Machine-learning estimates, not calculations

When Pt(001) deposited on CdF2(111) is calculated with surrogate r2SCAN+rVV10 (remark: this method failed a lab check: a work of adhesion's change between two substrates), the work of separation is 0.73 J m-2.

When a Hf5Te4(100)/TmTl(110) stack is calculated with surrogate r2SCAN+rVV10, the work of separation is 1.25 J m-2.

We ran surrogate r2SCAN+rVV10 on a ZrAl3(001)/Zr5Ge3(10-10) stack and found that its work of separation is 3.39 J m-2.

When a Hf(0001)/VNi3(101) stack is calculated with surrogate r2SCAN+rVV10, the work of separation is 5.13 J m-2.